Machine-learning estimates for real and hypothetical materials

compound	symmetry	functional	single-crystal elastic constant C13 [GPa]
Fe4VMn3	#123	ML-r²SCAN	92
Sr11Ca8Mg4Ir7	R-3m	ML-r²SCAN	19
Sr5Te3O14	Cmce	ML-r²SCAN	66
AlTaO4	C2/m	ML-r²SCAN	132
HgAl4As4Se	R3m	ML-r2SCAN+rVV10 and r2SCAN	39
In2Ag4Au3	C2/m	ML-r²SCAN	82
Ni16H14BaB2O4	C2/c	ML-r2SCAN+rVV10	79
Ga2Ir3Ca	#191	ML-r²SCAN	127
Pt2PPd4	#166	ML-r²SCAN	154
Sc3Zn2GaSi6Ni8	#1	ML-r²SCAN	113
Ni2Zr3Lu	#26	ML-r²SCAN	79
In6AgOs	#123	ML-r²SCAN	58
Hf2Ti3Zn	P4/mmm	ML-r²SCAN	92
Mg3NbRu	R-3m	ML-r²SCAN	39
In2Zr3Tl	#26	ML-r²SCAN	56
Zr4YLa3	#57	ML-r²SCAN	32
Fe5Ca3Fr10Sb3	#48	ML-r²SCAN	11
AuNi4Al5	#123	ML-r²SCAN	144
CaLa4Co2	C2/m	ML-r²SCAN	16
Ca5Zn6	Cmmm	ML-r²SCAN	30
Zn4InCa5	#123	ML-r²SCAN	29
Al5CoLaO10	#14	ML-r2SCAN+U	110
PtPdBa	#12	ML-r2SCAN+rVV10	55
Sc11Hf	#65	ML-r²SCAN	43